{"compound": "Ti2AuN", "space_group": "P4/mmm, #123", "method": "ML-r2SCAN meta-GGA", "interband imaginary permittivity ε″ at 0.5 eV": 55}